Surrogate-model predictions

At the estimated HSE06 level, the Be_i-H_i pair in beta-Ga2O3 [C2/m] (remark: shallow levels aren't counted) shows a +3/+1 ionization level above the VBM of 3.56 eV. At the ML-HSE06 hybrid DFT level, B on Si's site next to interstitial vanadium (V, which isn't a vacancy) in diamond cubic Si [Fd-3m] (remark: shallow levels aren't counted) shows an ε(+1/0) − Ev of 0.83 eV. At the ML-estimated HSE06 level, a complex of selenium replacing an oxygen atom and zinc substituting for titanium in anatase TiO2 (remark: shallow levels aren't counted) shows a ε(+6/+4) − E_V of 1.13 eV. According to ML-predicted HSE06, an extra H atom between lattice sites next to the K interstitial in SiGe, ordered as zinc blende (the real alloy is random) (remark: shallow levels aren't counted) has a transition level above valence band (+2/0) of 0.08 eV.